Neural-network predictions for real and hypothetical materials.

ML-r2SCAN run on solid solution of titanium in iridium at a temperature of 600 K finished: grain-boundary segregation free energy ΔG_seg = -0.21 eV
ML-r2SCAN run on C in W at 600 K finished: grain-boundary segregation free energy ΔG_seg = -2.84 eV
ML-r2SCAN run on Tl in Ti at 750 K finished: grain-boundary segregation free energy ΔG_seg = -0.33 eV
ML-r2SCAN run on solid solution of antimony in silver at a temperature of 450 K finished: grain-boundary segregation free energy ΔG_seg = -0.19 eV
ML-r2SCAN run on La in hcp Co at 450 K finished: grain-boundary segregation free energy ΔG_seg = -1.81 eV
ML-r2SCAN run on Sb in Ag at 400 K finished: grain-boundary segregation free energy ΔG_seg = -0.20 eV
ML-r2SCAN run on solid solution of iodine in silver at a temperature of 800 K finished: grain-boundary segregation free energy ΔG_seg = -0.60 eV
ML-r2SCAN run on Tc in Ti at 800 K finished: grain-boundary segregation free energy ΔG_seg = -0.44 eV